{"formula": "Ir(111) on Ga2O3(100) (β-gallia structure)", "xc": "ML-r2SCAN+rVV10 with HSE06 band edges", "Schottky barrier Φn [eV]": 0.96}
{"formula": "Zn(0001) deposited on GeO2(100) (rutile structure)", "xc": "ML-r2SCAN+rVV10 with HSE06 band edges", "Schottky barrier Φn [eV]": -0.23}
{"formula": "Bi(0001) deposited on YF3(111) (β-YF3 type)", "xc": "ML-r2SCAN+rVV10 with HSE06 band edges", "Schottky barrier Φn [eV]": 4.25}
{"formula": "Ru(0001) on CdF2(110) (fluorite structure)", "xc": "ML-r2SCAN+rVV10 with HSE06 band edges", "Schottky barrier Φn [eV]": 0.73}
{"formula": "Ru(0001) deposited on ZrO2-ended BaZrO3(001) (cubic perovskite type)", "xc": "ML-r2SCAN+rVV10 with HSE06 band edges", "Schottky barrier Φn [eV]": 1.79}
{"formula": "Zn(0001) deposited on Al2O3(11−20) (corundum structure)", "xc": "ML-r2SCAN+rVV10 with HSE06 band edges", "Schottky barrier Φn [eV]": 2.57}
{"formula": "Cr(110) deposited on Sb2O3(100) (valentinite type)", "xc": "ML-r2SCAN+rVV10 with HSE06 band edges", "Schottky barrier Φn [eV]": 1.03}
{"formula": "Ni(001) deposited on BP(110) (zinc blende type)", "xc": "ML-r2SCAN+rVV10 with HSE06 band edges", "Schottky barrier Φn [eV]": 1.40}